ML estimates for real and hypothetical materials

ML-r2SCAN+rVV10 predicts that P213 CoSi(100) on F-43m AlP(100) (remark: this method failed a lab check) has a separation work of 2.19 J m-2.